| compound | space group | system | functional | remark | result |
|---|---|---|---|---|---|
| monoclinic K₂GeZrSe₄ | P2/m, no. 10 | - | ML-r2SCAN+rVV10 | - | heat of formation -1.25 eV per atom |
| cubic Fr$_{2}$KInF$_{6}$ | Fm-3m, no. 225 | - | ML-r2SCAN | - | modulus of rigidity (G) 16.8 GPa |
| Cd/c-BN(110) contact | - | - | ML-r2SCAN | - | interfacial energy per unit area (γ$_{int}$) 3.38 J/m^2 |
| GaNi9P5Pd5 | Pm-3 | - | ML-r2SCAN | - | direction-averaged coefficient of linear thermal expansion (CLTE) at 300 K 13.2 ×10⁻⁶ K⁻¹ |
| stack of two Zn$_{2}$Ga$_{2}$S$_{5}$ monolayers | - | - | ML-r2SCAN+rVV10 | this method failed a lab check | interfacial work of separation 0.379 J/m^2 |
| cubic SrCoGa | P2$_{1}$3, no. 198 | - | ML-r2SCAN | - | plasma frequency 1.63 eV |
| tetragonal Zn$_{4}$Co$_{2}$Ni$_{19}$Pd | P4/mmm, no. 123 | - | ML-r2SCAN | - | bulk elastic modulus 199 GPa |
| hexagonal NaNi$_{2}$Al$_{9}$ | P6/mmm, no. 191 | (20-21) face | an ML model of the study of adsorption in HSE06+D4 (starting from r2SCAN's structures) | - | HSE06+D4 adsorption energy of hydrogen -0.51 eV |
| trigonal Sr$_{6}$Zn$_{3}$SiSe$_{3}$O$_{20}$ | P-3, no. 147 | - | ML-r2SCAN | - | high-frequency dielectric constant 3.78 |
| rhombohedral Bi$_{10}$PdO$_{9}$Br$_{10}$ | R3m, no. 160 | (10-10) face | ML-r2SCAN | - | specific surface energy 0.33 J/m^2 |
| VPd$_{3}$/Si(110) contact | - | - | ML-r2SCAN with HSE06 band edges | this method failed a lab check | barrier height Φ$_{Bn}$ 0.63 eV |
| monoclinic Rb₂Cr₂US₆ | C2/m, no. 12 | sulfur-site fluorine (F_S) | ML-r2SCAN+rVV10 with HSE06 band edges | further charges may be stable | transition level ε(1+/0) measured from the VBM 1.41 eV |
| orthorhombic Ba$_{3}$GaGe$_{3}$ | Imm2, no. 44 | - | ML-r2SCAN | - | predicted bandgap 0.00 eV |
| Co with Mn in solid solution (450 K) | - | - | ML-r2SCAN | - | free energy change per solute atom on segregation from the bulk to grain boundaries -0.26 eV |
| CaCl4Se5 | Immm | - | ML-r2SCAN+rVV10 | - | heat of formation -0.78 eV per atom |
| rhombohedral Ca$_{4}$GeSe$_{2}$S$_{3}$ | R-3m, no. 166 | - | ML-DD-r2SCANH with spin-orbit coupling | - | predicted bandgap 2.85 eV |
| K2SeO3 | P-3m1 | - | ML-r2SCAN | - | bulk elastic modulus 30.8 GPa |
| Ca8Sn7PtO24 | Pmn21 | - | ML-r2SCAN | - | direction-averaged coefficient of linear thermal expansion (CLTE) at 300 K 7.5 ×10⁻⁶ K⁻¹ |
| hexagonal Sr$_{3}$(BO$_{3}$)P | P6$_{3}$/mmc, no. 194 | C substituting for P | ML-HSE06 | further charges may be stable | transition level ε(0/1−) measured from the VBM 1.81 eV |
| orthorhombic Cs$_{2}$LiNbTe$_{4}$ | Fddd, no. 70 | Nb diffusing interstitially, ion charge: 1, path: the easiest | ML-HSE06 on a learned potential's paths | - | barrier height for migration 0.72 eV |
| PtSi/a-Al$_{2}$O$_{3}$ interface | - | - | ML-r2SCAN | a learned potential made the glass; this method failed a lab check | effective work function (EWF) 4.49 eV |
| defect spinel Zn$_{2}$Ti$_{3}$O$_{8}$ | - | Al substituting for Zn, at the allowed chemical potentials that minimize its formation energy | ML-r2SCAN with HSE06 band edges | further charges may be stable | E$_{form}$ (E$_{F}$ at midgap) -1.04 eV |
| a-(In$_{2}$O$_{3}$)$_{0.484}$(PbO)$_{0.438}$(Ga$_{2}$O$_{3}$)$_{0.078}$ | - | - | ML-r2SCAN | a learned potential made the glass | DC dielectric constant 17.5 |
| Ca5Rh3 | P4/ncc | (102) surface | ML-r2SCAN | - | vacuum work function 2.83 eV |